# Output of a DFT surrogate for known or invented materials (not first-principles results)

Y2ScGa3 (P4/mmm) by ML-r2SCAN => plasma frequency ωp 3.64 eV
brownmillerite-type Ca₂MnFeO₅, temp. 300 K by ML-r2SCAN+U => monoisotopic lattice thermal conductivity 4.0 W/m·K
Y3Mo on amorphous Al2O3 by ML-r2SCAN (remark: a learned potential made the glass) => unrelaxed work of separation 3.57 J/m²
(100)-oriented AgSe₂ surface (P2₁/m, monoclinic) by ML-r2SCAN+rVV10 => WF 5.17 eV
In (101) on a Pb-ended PbTiO₃ (100) substrate by ML-r2SCAN+rVV10 with HSE06 band edges => electron barrier height 1.08 eV
GaP (001)–RuZn₃ interface by ML-r2SCAN with HSE06 band edges (remark: this method failed a lab check) => electron barrier height 1.19 eV
YGe (001) on top of SnSe (010) (Cmcm) by ML-r2SCAN+rVV10 with HSE06 band edges (remark: this method failed a lab check) => electron barrier height -0.11 eV
(110)-oriented Hf₅O₂C₅ surface (Imma, orthorhombic) by ML-r2SCAN => WF 3.48 eV
Ca₄MnO₅ (I4/m, tetragonal) by ML-HSE06 => predicted bandgap energy 4.44 eV
HfTi₂V₂N₄ (I4̄2m, tetragonal) by ML-r2SCAN => predicted bandgap energy 0.00 eV
Sc4Te4Se (I4/m), Sc migration by the interstitial mechanism, path: the easiest by ML-r2SCAN on a learned potential's paths => migration barrier 1.00 eV
Ce₂Ru₂In (Cmmm, orthorhombic) by ML-r2SCAN => K0 92 GPa
(102)-oriented Zn₅Mo surface (P4/mmm, tetragonal) by ML-LDA => WF 4.64 eV
ZnGa₂O₄ (110) deposited on CaTe (100), lattice match 2 by ML-r2SCAN+rVV10 with HSE06 band edges => barrier height for holes going from ZnGa₂O₄ to CaTe -3.18 eV
amorphous Bi-Pb-O (cation ratio Bi:Pb = 54:46) by ML-r2SCAN+rVV10 (remark: a learned potential made the glass) => Young's modulus (Y) 30.5 GPa
GaAs₁₋ₓPₓ (x = 0.125)/Ge heterojunction, strained to GaAs (110) by ML-HSE06+SOC (remark: this method failed a lab check) => barrier height for electrons going from GaAs₀.₈₇₅P₀.₁₂₅ to Ge -0.05 eV